Output of a DFT surrogate.

Formula  Functional  Remark  Young's modulus E [GPa]
amorphous Al13B38P49  ML-r2SCAN meta-GGA  a learned potential made the glass; the modulus is about 15% above a fully relaxed glass's  111
amorphous Y63Ta26Zr11 oxide  ML-r²SCAN+rVV10  a learned potential made the glass  115
amorphous Y32Sb20Se48  ML-r²SCAN+rVV10  a learned potential made the glass  43.5
amorphous 57.9Al2O3·17.5B2O3·24.6HfO2  ML-r²SCAN+rVV10  a learned potential made the glass  138
amorphous O64H36 (density 1.807 g/cm³)  ML-r²SCAN+rVV10  a learned potential made the glass  53
amorphous Mo53Al17W9B21  ML-r2SCAN meta-GGA  a learned potential made the glass; the modulus is about 15% above a fully relaxed glass's  210
amorphous Hf39Ta34Si22Nb5 oxide  ML-r²SCAN+rVV10  a learned potential made the glass  97
amorphous 71ZnO·29Al2O3  ML-r²SCAN+rVV10  a learned potential made the glass  108
amorphous Si28C59O8H5 (density 2.655 g/cm³)  ML-r²SCAN+rVV10  a learned potential made the glass  230
amorphous 80SiO2·14.7GeO2·5.3Al2O3  ML-r²SCAN+rVV10  a learned potential made the glass  66
amorphous Ge60Zn40 oxide  ML-r²SCAN+rVV10  a learned potential made the glass  71
amorphous Si0.95B0.05O1.436N0.359  ML-r²SCAN+rVV10  a learned potential made the glass  93
amorphous 67.9SnO2·21.2Ga2O3·10.9HfO2  ML-r²SCAN+rVV10  a learned potential made the glass  133
amorphous Zr54N46  ML-r2SCAN meta-GGA  a learned potential made the glass; the modulus is about 15% above a fully relaxed glass's  184
amorphous Co64Ta13B23  ML-r2SCAN meta-GGA  a learned potential made the glass; the modulus is about 15% above a fully relaxed glass's  201
amorphous Mo70Al7B23  ML-r2SCAN meta-GGA  a learned potential made the glass; the modulus is about 15% above a fully relaxed glass's  216